I-42d SiO2(110) on I4/mmm SrGa4(112) / ML-r2SCAN+rVV10 (remark: this method failed a lab check) / work of separation 1.68 J/m2
Tl2GeSiTe4 (I-42m) / ML-r2SCAN / high-frequency dielectric constant ε∞ (r2SCAN) 12.7
Ca2Cl3F (Ibam) / ML-HSE06 / estimated Eg 6.68 eV
TlY3O6 (R-3), (12-32) surface / ML-r2SCAN / specific surface energy 1.21 J/m2
Sm2Co15Al2 (R-3m), (0001) surface / ML-r2SCAN / specific surface energy 2.00 J/m2
1L SnS supported on W(111) / ML-r2SCAN+rVV10 / unrelaxed work of adhesion 4.13 J/m2
KTlZnSiTe4 (Fdd2) / ML-HSE06 / estimated Eg 1.92 eV
Ta2V4Co3C3 (C2/c) / ML-r2SCAN / Drude plasma frequency 1.91 eV
ScAl3Sn2Ru2 (I-43m) / ML-r2SCAN / estimated Eg 0.00 eV
Cd(0001)/polar orthorhombic hafnia-type HfO2(100) / ML-r2SCAN+rVV10 (remark: this method failed a lab check) / work of separation 0.49 J/m2
La(100) [Fm-3m] contact on GaSb(110) [F-43m] / ML-r2SCAN+rVV10 with HSE06 band edges (remark: this method failed a lab check) / electron injection barrier 0.49 eV
ZnGa2Te4 (I-4), Mg on Ga's site / ML-HSE06 (remark: further charges may be stable) / transition level ε(0/1−) measured from the VBM 0.04 eV